Values estimated by a neural network for known or invented materials (not calculations).

InAs–Ga0.0625Al0.9375As heterointerface, strained to AlP (001) | ML-HSE06+SOC (remark: this method failed a lab check) | VBM of InAs relative to Al0.9375Ga0.0625As: 0.89 eV
In0.6875Ga0.3125As/GaSb on Al0.5Ga0.5Sb(001) | ML-HSE06+SOC (remark: this method failed a lab check) | VBM of In0.6875Ga0.3125As relative to GaSb: -0.42 eV